Similarly, the ML-estimated Debye characteristic temperature of Lu0.65Sc0.35MnSi is 437 kelvin.
Similarly, the ML-estimated Debye characteristic temperature of HfAu1.46Al0.54 is 204 kelvin.